However they are worded, all statements below give machine-learned estimates of the named method's results, not calculations or measurements. Some random noise has been added.

For a system consisting of a substitutional antimony atom at the buried interface of Ir2Si-covered Si (110) (remark: an idealized interface), the estimated DFT (r2SCAN) best-site segregation energy is -0.83 eV.
Checked the estimated DFT (r2SCAN) segregation energy for a single vanadium interstitial located at the Si (001)/ScB12 boundary (remark: an idealized interface) and got -2.86 eV.
Estimated best-site segregation energy (interface minus semiconductor interior) for CaSi (CrB type) on Si (110) with a single germanium atom replacing Si at the interface (remark: an idealized interface) (estimated DFT (r2SCAN)): 0.05 eV.
Going by estimated hybrid DFT (HSE06), the binding energy E_b for neutral pair from neutral constituents (positive if bound) for an interstitial Cl atom neighboring a substitutional Al dopant in Si should be 1.4 eV.
Result for a pair made of the O vacancy and a Sc-for-Ti substitution in rutile (TiO₂), estimated hybrid DFT (HSE06) level, binding energy of the complex (energy released on pairing) for neutral pair from neutral constituents: 2.3 eV.
Method: estimated hybrid DFT (HSE06); property: binding energy (positive if they attract) (between neutral defects); structure: a Sn–Zr defect pair (Sn(Zn)–Zr(Zn)) in ZnSe; value: 1.2 eV.
Within the estimated r2SCAN+rVV10 approximation, the impurity-modified work of separation for Ag (111) in contact with MoB (112) across an interface containing a sheet density of 7.8e14 chlorine atoms per cm² (remark: this method has passed no lab check, and failed one on pairs that react) takes the value 0.8 J/m².
The table lists the estimated hybrid DFT (HSE06) pairing energy for neutral pair from neutral constituents (positive means attraction) for Au at an interstitial site complexed with an In dopant on a Hf site in HfO2 (Pca21, No. 29) as 1.55 eV.
For the work of separation for the Au (001)/NaCl (110) junction incorporating 9.1e14 fluorine atoms per square centimetre (remark: this method failed a lab check: a work of adhesion's change between two substrates), the estimated r2SCAN+rVV10 value is 0.8 J/m².
The estimated hybrid DFT (HSE06) prediction for the binding energy (positive if they attract) (between neutral defects) of substitutional Cu on the Ge site next to a Na interstitial defect (Cu_Ge–Naᵢ) in zinc-blende Si₀.₅Ge₀.₅ (an ordered alloy) is about 0.92 eV.
The table lists the estimated hybrid DFT (HSE06) binding energy Eb (neutral defects, positive if bound) for the Nb_N–Zn_i complex in orthorhombic disilicon dinitride oxide (Cmc21) as 0.51 eV.
We consider Cr (110)/N-terminated ε-TaN-structured TaN (11-21) with 5.7e14 atoms/cm² of oxygen between film and substrate (remark: not checked against measurements), for which the estimated DFT (r2SCAN) separation energy per unit area (after relaxation, impurity kept on the side that minimizes the energy) is 2.4 J/m².
Going by estimated DFT (r2SCAN), the interface segregation energy (referenced to the dopant inside the semiconductor, negative if the best interface site attracts it) for the Co_i defect at the interface between HfN and Si (001) (remark: an idealized interface) should be -1.98 eV.
When the In_Si substitutional defect placed at the HfRh3-on-Si (111) interface (remark: an idealized interface) is treated with estimated DFT (r2SCAN), the dopant segregation energy (best interface site relative to the semiconductor interior, negative if the interface is preferred) is -1.40 eV.
For Ti on Si's site next to interstitial Pt in Si2N2O (Cmc21), we find the estimated hybrid DFT (HSE06) complex binding energy (neutral defects, positive if bound) to be 2.1 eV.
Property: interface segregation energy; system: tungsten at an interstitial site at the plane of contact between La (fcc) and Si (110) (remark: an idealized interface); estimated DFT (r2SCAN) value: about -2.1 eV.
